Surrogate-model predictions

ML-estimated HSE06 run on β-Si3N4 (P63/m), complex of a single N vacancy and As occupying one N site at nearest-neighbour separation (remark: shallow levels aren't counted) finished: +3/+2 transition level relative to the CBM (downward) = 5.28 eV
ML-HSE06 run on diamond (C), substitutional tin on the carbon sublattice next to a sodium atom at an interstitial site finished: binding energy (positive if they attract) (Fermi level at the conduction band's bottom) = 0.46 eV